We used a machine-learned model to estimate what the named method would give for every value below; these are not calculations or measurements. Some random noise has been added.

Density functional theory with estimated r2SCAN puts the dopant segregation energy for NiSi2 on Si(110) with the B_Si substitutional defect at the interface (remark: an idealized interface) at -0.7 eV.
The estimated HSE06 value of the binding energy of the added interstitial for silicon containing the Al_i defect attached to a complex of one vacancy and three Be on adjoining lattice sites (remark: all defects neutral) is 3.5 eV.
For the interfacial dopant segregation energy for interstitial Fe at the interface between Pt3In and Si(001) (remark: an idealized interface), the estimated r2SCAN value is about -1.5 eV.
The table lists the estimated r2SCAN relaxed film-substrate work of separation for the Sb(0001)/V-ended cubic perovskite-type SrVO3(001) boundary decorated with Cl impurities at 1.4e15 cm⁻² (remark: not checked against measurements) as about 1.3 J/m2.
For the segregation energy (dopant energy at the best interface site minus that inside the semiconductor) of a single C interstitial at the In/Ge(111) interface (remark: an idealized interface), estimated r2SCAN yields -1.42 eV.
The estimated r2SCAN+rVV10 data give the relaxed adhesion energy (work per area to split the interface, minimized over which surface keeps the impurity) for Ta(110) on B-type pentoxide-type Nb2O5(111) with 1/4 ML of Zr trapped beneath the film (remark: this method failed a lab check: a work of adhesion's change between two substrates) as about 2.6 J/m².
The estimated r2SCAN result for the interface segregation energy (lowest-energy interface site minus semiconductor bulk site) of Pd at an interstitial site at the Ge(001) face beneath a layer of Y3Si5 (remark: an idealized interface) is -3.4 eV.
Property: pair dissociation energy (energy needed to split the neutral pair into isolated neutral defects); system: wurtzite AlN with a single Zr interstitial sitting right next to C occupying one Al site; estimated HSE06 value: about 5.12 eV.
For the Sn-on-C substitution directly beside one vanadium atom in place of a host C atom in diamond, estimated HSE06 gives the neutral binding energy (referenced to the two isolated neutral defects, positive if pairing is favoured) as 1.3 eV.
